Output of a DFT surrogate for known or invented materials (not calculations)

Task: estimate the ML-r2SCAN and r2SCAN+rVV10 result for hexagonal Rb3P (rubidium phosphide) [P6_3/mmc].
Answer: electronic polarizability 24.7 Å³ per formula unit

Task: estimate the ML-HSE06 hybrid DFT result for triclinic Sc(NH3)Br3 [P-1].
Answer: electronic polarizability 15.9 Å³ per formula unit

Q: What does ML-r2SCAN meta-GGA give for tetragonal cesium magnesium fluoride Cs3MgF5 [P4/mmm]?
A: The electronic polarizability is 13.3 Å³ per formula unit.

Q: What does ML-HSE06 hybrid DFT give for Be4V2O9 [P63/m]?
A: The electronic polarizability is 16.4 Å³ per formula unit.

Task: estimate the ML-PBEsol+U result for La2CoGeO6 [R-3].
Answer: electronic polarizability 16.6 Å³ per formula unit

Q: What does ML-HSE06 hybrid DFT give for monoclinic barium vanadium sulfide Ba4V4S11 [Pm]?
A: The electronic polarizability is 72 Å³ per formula unit.

Task: estimate the ML-r2SCAN and r2SCAN+rVV10 result for monoclinic IrPSe4 [C2/m].
Answer: electronic polarizability 24.9 Å³ per formula unit

Task: estimate the ML-r2SCAN meta-GGA result for Tl4Cu9O8 [C2/m].
Answer: electronic polarizability 49.8 Å³ per formula unit

Q: What does ML-r2SCAN meta-GGA give for orthorhombic Ca2AlN2I [Pnma]?
A: The electronic polarizability is 15.1 Å³ per formula unit.

Task: estimate the ML-HSE06 hybrid DFT result for tetragonal Ba2Ca2BiSbS [I4mm].
Answer: electronic polarizability 42.4 Å³ per formula unit

Q: What does ML-r2SCAN and HSE06 give for LiO2 [Pnnm]?
A: The electronic polarizability is 2.49 Å³ per formula unit.

Q: What does ML-HSE06 hybrid DFT give for Na2Ti3O7-type lithium trititanate?
A: The electronic polarizability is 16.0 Å³ per formula unit.